These notes report only estimates from a machine-learned model of what the named methods would give, not calculations or measurements. Some random noise has been added.

Note on the C adatom with an extra Mn atom on the monolayer as its nearest neighbour in monolayer WSe2: pair dissociation energy (energy needed to split the neutral pair into isolated neutral defects) with estimated HSE06 is 3.82 eV.
We report the estimated r2SCAN interfacial work of separation (both surfaces relaxed, impurity retained by the one that binds it more strongly) for the Cu(001)/sinoite-type Si2N2O(010) boundary decorated with 1/2 ML of H (remark: not checked against measurements) as about 1.1 J/m².
The value we adopt for the estimated r2SCAN+rVV10 work of separation of Pb(001) bonded to Si-ended Mo3Si(110) (A15 structure) with Si at an areal density of 4.5 nm^-2 in between (remark: this method has passed no lab check, and failed one on pairs that react) is 0.81 J/m2.
Question: For B-ended aluminium diboride-type VB2(0001) coated with Al3Sc(111), with Si at a coverage of 0.81 ML at the boundary (remark: not checked against measurements), what is the relaxed work of separation (impurity left on the energetically preferred surface) in estimated r2SCAN? Answer: 1.9 J/m².
If estimated HSE06 is used for the Pt interstitial with the Co interstitial as its nearest neighbour in SiC (P63mc), the resulting neutral-pair binding energy is 2.6 eV.
Based on estimated HSE06, the pair binding strength (energy by which the neutral pair lies below its separate neutral constituents) for germanium with a single N interstitial sitting right next to substitutional Pt is estimated at 1.21 eV.
For substitutional Y on the Si site and W at an interstitial site side by side in SiGe, ordered as zinc blende (the real alloy is random), the pairing energy (isolated neutral defects minus neutral pair, positive if bound) expected from estimated HSE06 is 2.3 eV.
In this work, the interfacial work of separation (both surfaces relaxed, impurity retained by the one that binds it more strongly) for an overlayer of Cr(110) on A-type sesquioxide-type La2O3(0001) with N at 0.56 monolayer coverage at the buried interface (remark: not checked against measurements) at the estimated r2SCAN level is about 1.2 J/m².
For a system consisting of substitutional In at the interface of ZrGe (FeB type) on Si(001) (remark: an idealized interface), the estimated r2SCAN energy of segregation (dopant at the optimal interface site minus dopant in the semiconductor) is -1.8 eV.
With exchange and correlation described by estimated r2SCAN, the segregation energy (best interface site versus semiconductor bulk, negative values favour pile-up) for substitutional Se on the Si site at the boundary between Si(111) and a film of TiAl (L10) (remark: an idealized interface) is -2.46 eV.
When La2Ni3 (relaxed from COD 1540869) on Ge(110) with an extra Al atom between lattice sites at the interface (remark: an idealized interface) is treated with estimated r2SCAN, the energy of segregation (dopant at the optimal interface site minus dopant in the semiconductor) is -2.85 eV.
In the estimated r2SCAN description of the Ca(111)/ScB2(10-11) (aluminium diboride structure) stack with F at a coverage of 1.22 ML between the layers (remark: not checked against measurements), the interfacial work of separation is 1.5 J/m².
For an interstitial O atom at the interface between Cr and Ge(001) (remark: an idealized interface), the estimated r2SCAN interface segregation energy is about -1.73 eV.
